ML tin selenide contacted by tantalum carbide (100) by ML-r2SCAN+rVV10 with HSE06 band edges (remark: this method failed a lab check) -> n-type SBH 0.36 eV
ML phosphorene contacted by zinc(0001) by ML-r2SCAN+rVV10 with HSE06 band edges (remark: this method failed a lab check) -> n-type SBH 0.35 eV
monolayer arsenene on TaN(110) by ML-r2SCAN+rVV10 with HSE06 band edges (remark: this method failed a lab check) -> n-type SBH 0.92 eV
ML bismuth oxyiodide contacted by zirconium carbide (100) by ML-r2SCAN+rVV10 with HSE06 band edges (remark: this method failed a lab check) -> n-type SBH -0.48 eV
ML tin diselenide contacted by ruthenium dioxide (110) by ML-r2SCAN+rVV10 with HSE06 band edges (remark: this method failed a lab check) -> n-type SBH 0.43 eV
ML zirconium nitride chloride contacted by tantalum carbide (100) by ML-r2SCAN+rVV10 with HSE06 band edges (remark: this method failed a lab check) -> n-type SBH 0.03 eV
ML phosphorene contacted by ruthenium(11-20) by ML-r2SCAN+rVV10 with HSE06 band edges (remark: this method failed a lab check) -> n-type SBH 0.68 eV
ML platinum diselenide contacted by indium(101) by ML-r2SCAN+rVV10 with HSE06 band edges (remark: this method failed a lab check) -> n-type SBH 0.62 eV
monolayer ZrSe3 on Pt(111) by ML-r2SCAN+rVV10 with HSE06 band edges (remark: this method failed a lab check) -> n-type SBH 0.33 eV
monolayer SnSe on WSi2(110) by ML-r2SCAN+rVV10 with HSE06 band edges (remark: this method failed a lab check) -> n-type SBH 0.58 eV
ML gallium(II) sulfide contacted by nickel ditelluride by ML-r2SCAN+rVV10 with HSE06 band edges (remark: this method failed a lab check) -> n-type SBH 0.98 eV
monolayer MoS2 on Cu(110) by ML-r2SCAN+rVV10 with HSE06 band edges (remark: this method failed a lab check) -> n-type SBH 0.49 eV
ML tin monoxide contacted by palladium(100) by ML-r2SCAN+rVV10 with HSE06 band edges (remark: this method failed a lab check) -> n-type SBH 2.08 eV
ML MoSi2N4 contacted by copper(100) by ML-r2SCAN+rVV10 with HSE06 band edges (remark: this method failed a lab check) -> n-type SBH 0.13 eV
ML hafnium diselenide contacted by nickel ditelluride by ML-r2SCAN+rVV10 with HSE06 band edges (remark: this method failed a lab check) -> n-type SBH 0.25 eV
ML palladium disulfide contacted by hafnium nitride (100) by ML-r2SCAN+rVV10 with HSE06 band edges (remark: this method failed a lab check) -> n-type SBH 0.96 eV
monolayer MoSSe (Se side down) on CoSi2(111) by ML-r2SCAN+rVV10 with HSE06 band edges (remark: this method failed a lab check) -> n-type SBH 1.41 eV
ML molybdenum disulfide contacted by niobium disulfide by ML-r2SCAN+rVV10 with HSE06 band edges (remark: this method failed a lab check) -> n-type SBH 1.74 eV
ML tin diselenide contacted by thallium(0001) by ML-r2SCAN+rVV10 with HSE06 band edges (remark: this method failed a lab check) -> n-type SBH 0.04 eV
ML tin monosulfide contacted by titanium diselenide by ML-r2SCAN+rVV10 with HSE06 band edges (remark: this method failed a lab check) -> n-type SBH 1.88 eV
ML bismuth telluride contacted by titanium nitride (100) by ML-r2SCAN+rVV10 with HSE06 band edges (remark: this method failed a lab check) -> n-type SBH -0.89 eV
ML platinum diselenide contacted by iridium ditelluride by ML-r2SCAN+rVV10 with HSE06 band edges (remark: this method failed a lab check) -> n-type SBH 0.81 eV
monolayer Bi2Se3 on As(0001) by ML-r2SCAN+rVV10 with HSE06 band edges (remark: this method failed a lab check) -> n-type SBH -0.67 eV
ML antimonene contacted by osmium(0001) by ML-r2SCAN+rVV10 with HSE06 band edges (remark: this method failed a lab check) -> n-type SBH 0.92 eV
ML MoSSe (Se side down) contacted by vanadium ditelluride by ML-r2SCAN+rVV10 with HSE06 band edges (remark: this method failed a lab check) -> n-type SBH 1.19 eV
ML molybdenum disulfide contacted by PtTe by ML-r2SCAN+rVV10 with HSE06 band edges (remark: this method failed a lab check) -> n-type SBH 0.74 eV
ML tungsten disulfide contacted by yttrium(10-10) by ML-r2SCAN+rVV10 with HSE06 band edges (remark: this method failed a lab check) -> n-type SBH 0.64 eV
monolayer WSi2N4 on Pd(100) by ML-r2SCAN+rVV10 with HSE06 band edges (remark: this method failed a lab check) -> n-type SBH 1.08 eV
ML antimony telluride contacted by tungsten(111) by ML-r2SCAN+rVV10 with HSE06 band edges (remark: this method failed a lab check) -> n-type SBH -0.12 eV
ML WSi2N4 contacted by platinum(111) by ML-r2SCAN+rVV10 with HSE06 band edges (remark: this method failed a lab check) -> n-type SBH 1.98 eV
ML platinum disulfide contacted by zirconium silicon selenide by ML-r2SCAN+rVV10 with HSE06 band edges (remark: this method failed a lab check) -> n-type SBH 0.79 eV
ML antimonene contacted by titanium diselenide by ML-r2SCAN+rVV10 with HSE06 band edges (remark: this method failed a lab check) -> n-type SBH 1.59 eV